Estimates, from a fitted model

Columns: ML-estimated refractive index; ML-estimated melting temperature [K]; ML-estimated modulus of elasticity [GPa]; ML-estimated Vickers hardness [GPa]; ML-estimated average atomic volume [Å³/atom]
Ga0.1Ge0.9: 4.19 751 100 5.1 21.8
Na6Se2ClO8F: 1.48 986 43 1.42 15.12
Bi3Ga5O12: 2.14 1476 140 6.7 12.90
CsK2TiF6: 1.42 1084 42 2.79 18.08
Na2Mn2Te3O12: 1.87 1310 120 4.40 12.28
NaBaF3: 1.46 1278 74 1.02 15.58
KBeAs (P4/nmm): 2.75 1357 66 3.54 22.5
TaAg3O4: 2.26 1237 48 2.68 14.20
Ag6C4Mg2O16S: 1.79 961 58 2.62 12.05
KFePHO5 (P-1): 1.76 1031 80 4.46 11.90
Ca0.35Sr0.33Mn0.0096Mg0.3104F2: 1.40 1339 90 2.68 13.93
Te2AsO5F3: 1.84 735 50 3.11 14.47
CaB: 2.61 1742 78 4.68 20.6
MnH2CBrS3 (C2/m): 2.08 685 24 1.26 18.53
CsP0.97As0.03O3: 1.54 965 30 2.19 18.70
CuNaAs3O9: 1.74 1089 75 5.2 12.74
BiAsO3: 2.23 928 63 2.29 15.42
EuLa1.9Ga0.1S4 (I-43d): 2.61 1903 80 2.80 24.2
SrH2SeO5: 1.62 923 59 2.40 12.28
TiO1.94S0.06: 2.57 1884 220 7.7 11.08
CaBa3Ge2S8: 2.20 1502 48 2.35 26.2
SrAg2Se2O6: 1.90 905 48 2.00 15.45
Zn2SO (R-3m): 2.24 1608 100 3.19 15.26
LiBrO3: 1.71 567 48 2.56 13.27